Approximate values from a learned model for possibly hypothetical materials (not calculations):

Within ML-r²SCAN+rVV10, the (021) face of Cs2O3 in Cmc21 is found to have a γ_surf of 0.25 J/m^2.
Within ML-r²SCAN+U, the (13-1) face of RaCoF6 in C2/m is found to have a γ_surf of 0.30 J/m^2.
The (0001) face of Rb2BaTe2 in P-3m1 was studied in ML-r2SCAN meta-GGA, where its γ_surf equals 0.16 J/m^2.
The (211) surface of Y5Tl2Te2 in Cmce was studied in ML-r2SCAN meta-GGA, where its γ_surf equals 0.87 J/m^2.
Within ML-r²SCAN+rVV10, the (001) face of Na3In12O4N10 in P-42m is found to have a γ_surf of 0.70 J/m^2.
The (011) face of NiCuSb2 in Pnnm was studied in ML-r²SCAN+rVV10, where its γ_surf equals 0.93 J/m^2.
Within ML-r2SCAN meta-GGA, the (100) face of La2W19O57 in P-1 is found to have a γ_surf of 0.91 J/m^2.
Within ML-r2SCAN meta-GGA, the (10-10) face of NHf3 in P-6m2 is found to have a γ_surf of 2.13 J/m^2.
The (0001) surface of Hf2Zr6RhN4 in P-3m1 was studied in ML-r²SCAN+rVV10, where its γ_surf equals 2.20 J/m^2.
The (010) face of Rb2SnTe3 in P21/c was studied in ML-r2SCAN meta-GGA, where its γ_surf equals 0.13 J/m^2.
Within ML-r2SCAN meta-GGA, the (001) face of La2ONBr in C2/m is found to have a γ_surf of 0.32 J/m^2.
Within ML-r2SCAN meta-GGA, the (211) face of MnVFe16Ge in P42/mmc is found to have a γ_surf of 2.37 J/m^2.
The (01-15) face of Ba2In2Te3 in R-3m was studied in ML-r²SCAN+rVV10, where its γ_surf equals 0.35 J/m^2.
Within ML-r2SCAN meta-GGA, the (0001) surface of Y9Zr4Re23 in P31m is found to have a γ_surf of 2.31 J/m^2.
The (112) face of LiPt2Mg in I4/mmm was studied in ML-r2SCAN meta-GGA, where its γ_surf equals 1.50 J/m^2.
The (102) face of Ba4LaO in P41 was studied in ML-r2SCAN meta-GGA, where its γ_surf equals 0.33 J/m^2.